Task: estimate the ML-r²SCAN+rVV10 result for P42/mnm IrO2(110) deposited on Pm-3m CsPbCl3(100) (remark: this method failed a lab check).
Answer: work of separation 1.19 J m-2

Q: What does ML-r²SCAN give for Mg4Zn4In2Ga9Sn (P-4m2)?
A: The shear modulus G is 18.4 GPa.